Estimates for ideal, clean interfaces

Calculations on Fm-3m TiN(100) on Pm-3m TiRu(111) with surrogate r2SCAN+rVV10 yield a work of separation of 2.62 J/m². With surrogate r2SCAN+rVV10, we obtain for Im-3m Nb(110) on I-43m Pd16S7(110) a work of separation of 4.16 J/m². With surrogate r2SCAN+rVV10, we obtain for a HfH2(112)/ZnGa2O4(110) stack (remark: this method failed a lab check: work of separation) a work of separation of 2.26 J/m². Calculations on a Zr(10-11)/NiSi(111) stack with surrogate r2SCAN+rVV10 yield a work of separation of 4.85 J/m². With surrogate r2SCAN+rVV10, we obtain for a Ca3VN3(010)/MgMoN2(0001) stack a work of separation of 1.58 J/m². Calculations on a TaP(001)/K2S3(010) stack with surrogate r2SCAN+rVV10 (remark: this method failed a lab check: work of separation) yield a work of separation of 3.43 J/m². Calculations on a ThN(100)/Zr3Ge(100) stack with surrogate r2SCAN+rVV10 yield a work of separation of 2.34 J/m². With surrogate r2SCAN+rVV10, we obtain for Pm-3m ZrIr3(111) on Pm-3m ThTe(111) a work of separation of 3.92 J/m². With surrogate r2SCAN+rVV10, we obtain for a TaN(10-11) [P-6m2]/SrAg5(0001) stack a work of separation of 2.68 J/m². Calculations on an AuSn(0001)/Sc2C(10-10) stack with surrogate r2SCAN+rVV10 yield a work of separation of 3.15 J/m². Calculations on Fm-3m Ir(111) on Pm-3m LaB6(111) with surrogate r2SCAN+rVV10 yield a work of separation of 3.18 J/m². Calculations on Ni(111)/corundum-structured In2O3(11−20) with surrogate r2SCAN+rVV10 (remark: this method failed a lab check: a work of adhesion's change between two substrates) yield a work of separation of 1.8 J/m².